Estimated by a model fitted to DFT

formula  system  functional  remark  ε(+2/+1) measured down from the conduction band edge [eV]
c-BN  nearest-neighbor pair of an extra, interstitial potassium atom and lanthanum replacing a boron atom  estimated HSE06  shallow levels aren't counted  5.44